Estimates for ideal, clean interfaces

Q: What does ML-r²SCAN+rVV10 give for Hf(0001) (P63/mmc) on SrCu2O2(100) (I41/amd) (remark: this method failed a lab check: work of separation)?
A: The work of separation is 2.51 J/m².

Task: estimate the ML-r²SCAN+rVV10 result for YSi2(001) (I41/amd) on NbB(111) (Cmcm).
Answer: work of separation 3.6 J/m²

Task: estimate the ML-r²SCAN+rVV10 result for Hf(10-11) (P63/mmc) on Cr5B3(101) (I4/mcm).
Answer: work of separation 5.33 J/m²

Q: What does ML-r²SCAN+rVV10 give for CaCd2P2(10-11) (P-3m1) on Ba2CaWO6(110) (I4/m)?
A: The work of separation is 0.94 J/m².

Task: estimate the ML-r²SCAN+rVV10 result for F-43m InP(111)B on Fm-3m Li2Te(111).
Answer: work of separation 0.67 J/m²

Task: estimate the ML-r²SCAN+rVV10 result for Pm-3m TiIr3(110) on Pnma MoO3(100) (remark: this method failed a lab check: work of separation).
Answer: work of separation 2.05 J/m²

Q: What does ML-r²SCAN+rVV10 give for the Pd(111)/Mo-terminated Mo3Si(110) interface (remark: this method has passed no lab check, and failed one on pairs that react)?
A: The work of separation is 4.61 J/m².

Q: What does ML-r²SCAN+rVV10 give for PtAl(110) (P213) on Ag2O(110) (Pn-3m) (remark: this method failed a lab check: work of separation)?
A: The work of separation is 3.36 J/m².

Task: estimate the ML-r²SCAN+rVV10 result for Cu(100) (Fm-3m) on Lu2Si2O7(110) (C2/m) (remark: this method failed a lab check: work of separation).
Answer: work of separation 0.92 J/m²

Q: What does ML-r²SCAN+rVV10 give for Pt6Si5(001) (P21/m) on HfO2(111) (Fm-3m) (remark: this method failed a lab check: work of separation)?
A: The work of separation is 1.48 J/m².

Q: What does ML-r²SCAN+rVV10 give for Ta5Si3(110) (I4/mcm) on Ir3Ge7(110) (Im-3m)?
A: The work of separation is 3.79 J/m².

Q: What does ML-r²SCAN+rVV10 give for Ti5Se4(110) (I4/m) on InBi(001) (P4/nmm)?
A: The work of separation is 0.52 J/m².

Q: What does ML-r²SCAN+rVV10 give for LaPb3(100) (Pm-3m) on PtS(101) (P42/mmc) (remark: this method failed a lab check: work of separation)?
A: The work of separation is 2.13 J/m².

Q: What does ML-r²SCAN+rVV10 give for P-6m2 WC(10-10) on Pm-3m LuPd(111)?
A: The work of separation is 3.33 J/m².

Task: estimate the ML-r²SCAN+rVV10 result for SmRh(111) (Pm-3m) on SrMg2Bi2(0001) (P-3m1) (remark: this method failed a lab check: work of separation).
Answer: work of separation 2.11 J/m²

Q: What does ML-r²SCAN+rVV10 give for PtAl(100) (P213) on Ta2Se3(10-1) (P21/m)?
A: The work of separation is 0.92 J/m².

Task: estimate the ML-r²SCAN+rVV10 result for TlCl(100) (Pm-3m) on Si(100) (Fd-3m).
Answer: work of separation 0.55 J/m²

Task: estimate the ML-r²SCAN+rVV10 result for LiH(100) (Fm-3m) on K2SnCl6(100) (Fm-3m).
Answer: work of separation 0.17 J/m²

Task: estimate the ML-r²SCAN+rVV10 result for HoTl(100) (Pm-3m) on SrBr2(001) (P4/n) (remark: this method failed a lab check: work of separation).
Answer: work of separation 0.92 J/m²

Task: estimate the ML-r²SCAN+rVV10 result for R-3 CaPdF6(11-20) on Pnma Mg2SiO4(100).
Answer: work of separation 0.92 J/m²

Q: What does ML-r²SCAN+rVV10 give for Mo(100) (Im-3m) on CoSn2(101) (I4/mcm)?
A: The work of separation is 3.53 J/m².

Task: estimate the ML-r²SCAN+rVV10 result for Pa-3 PdAs2(111) on Fm-3m Rh(100).
Answer: work of separation 3.93 J/m²

Q: What does ML-r²SCAN+rVV10 give for Zr3AlN(021) (Cmcm) on Rb2PtC2(10-10) (P-3m1) (remark: this method failed a lab check: work of separation)?
A: The work of separation is 0.94 J/m².

Q: What does ML-r²SCAN+rVV10 give for Mg2Ge(110) (Fm-3m) on LaGaO3(100) (Pnma)?
A: The work of separation is 1.58 J/m².

Task: estimate the ML-r²SCAN+rVV10 result for the Na(110)/ZnTiO3(0001) interface (remark: this method failed a lab check: a work of adhesion's change between two substrates).
Answer: work of separation 1.2 J/m²

Q: What does ML-r²SCAN+rVV10 give for HfGe2(010) (Cmcm) on NbSb2(20-1) (C2/m)?
A: The work of separation is 2.01 J/m².

Task: estimate the ML-r²SCAN+rVV10 result for FePt(101) (P4/mmm) on Ca(110) (Fm-3m).
Answer: work of separation 2.55 J/m²

Task: estimate the ML-r²SCAN+rVV10 result for YNi2(110) (Fd-3m) on Cu(111) (Fm-3m).
Answer: work of separation 3.36 J/m²

Q: What does ML-r²SCAN+rVV10 give for LuIr2(111) (Fd-3m) on YRh2(111) (Fd-3m)?
A: The work of separation is 5.06 J/m².

Q: What does ML-r²SCAN+rVV10 give for MgAg(100) (Pm-3m) on SrS(100) (Fm-3m) (remark: this method failed a lab check: work of separation)?
A: The work of separation is 0.64 J/m².

Task: estimate the ML-r²SCAN+rVV10 result for Fd-3m ZrMo2(111) on R-3m Ba2PCl(0001) (remark: this method failed a lab check: work of separation).
Answer: work of separation 1.01 J/m²

Task: estimate the ML-r²SCAN+rVV10 result for Pt2Si(100) (I4/mmm) on TlInSe2(211) (I4/mcm) (remark: this method failed a lab check: work of separation).
Answer: work of separation 1.05 J/m²